Note: every value here is a machine-learned estimate of the named method's result; none was calculated or measured. Some random noise has been added.

As for an overlayer of AgMg(110) on MoB(112) (α-MoB structure) with 5.8 B atoms per square nanometre at the buried interface (remark: not checked against measurements), the relaxed separation work with estimated r2SCAN comes out at 2.41 J/m².
Going by estimated r2SCAN+rVV10, the separation energy per unit area (after relaxation, impurity kept on the side that minimizes the energy) for Al3Sc(111)/Ti-ended aluminium diboride-type TiB2(0001) with N impurities at 1.9e14 cm⁻² between film and substrate (remark: this method has passed no lab check, and failed one on pairs that react) should be 3.5 J/m2.
As for the Sr(111)/Ta-ended ε-Fe2N-type Ta2N(10-11) interface after the addition of Ti at 9.4 atoms per nm² (remark: this method has passed no lab check, and failed one on pairs that react), the relaxed work of adhesion with estimated r2SCAN+rVV10 comes out at 1.5 J/m².
Estimated r2SCAN puts the bulk-to-interface segregation energy for one C atom in place of a host Si atom sitting between the CuAl (relaxed from COD 9017528) film and the Si(001) surface (remark: an idealized interface) at -0.15 eV.
